Surrogate-model predictions

1. polar orthorhombic hafnium dioxide (space group Pca2$_1$), Sr$_\text{Hf}$–Li$_\text{Hf}$ complex: surrogate hybrid DFT (HSE06) complex binding energy (energy released on pairing) for Li$_\text{Hf}$ (q = -3) + Sr$_\text{Hf}$ (q = -2) ⇌ (Li$_\text{Hf}$–Sr$_\text{Hf}$) (q = -5) -0.65 eV